Surrogate-model predictions for known or invented materials:

With ML-r2SCAN+rVV10, we obtain for amorphous 50.3HfO2·19.8Al2O3·29.9ZrO2 (remark: a learned potential made the glass) a ρ of 6.75 g/cm³.
Calculations on SnGeS2 (space group Pmc21) with ML-r2SCAN and r2SCAN+rVV10 yield a static dielectric constant κ of 25.4.
With ML-DFT-r2SCAN, we obtain for the (041) surface of SmPd4Ge2 (space group Cmmm) a work function Φ of 4.18 eV.
With ML-DFT-HSE06, we obtain for LaCdCrSnO6 (space group Pc) a predicted band gap of 3.39 eV.
With ML-DFT-r2SCAN, we obtain for orthorhombic ReMg2NaN4 (space group Pmn21) an electron effective mass m* of 2.43 m_0.
Calculations on rhombohedral Bi2In2Pd3 (space group R-3m) with ML-DFT-HSE06 yield a predicted band gap of 0.00 eV.
Calculations on tetragonal CsPbBF4Br2 (space group P-4m2) with ML-DFT-r2SCAN yield an E_f of -2.46 eV/atom.
Calculations on MgFeGaO4 (space group Cmcm) (at 300 K) with ML-r2SCAN+U yield a lattice contribution to thermal conductivity in the isotopically pure limit of 25.2 W/(m·K).
With ML-r2SCAN with HSE06 band edges, we obtain for an AuSn contact on AlGaN2(000-1) (remark: this method failed a lab check) a Schottky barrier to the conduction band of 2.27 eV.
With ML-r2SCAN+rVV10, we obtain for the CuAu(101)/MgAl2O4(001) interface (remark: this method failed a lab check) an ideal work of separation of 0.72 J m-2.
With ML-DFT-r2SCAN, we obtain for monoclinic Al2Ba2Te5 (space group C2/c) an E_f of -1.27 eV/atom.
Calculations on monolayer BiOCl on CuZn(110) with ML-r2SCAN+rVV10 with HSE06 band edges (remark: this method failed a lab check) yield a Schottky barrier to the conduction band of -0.12 eV.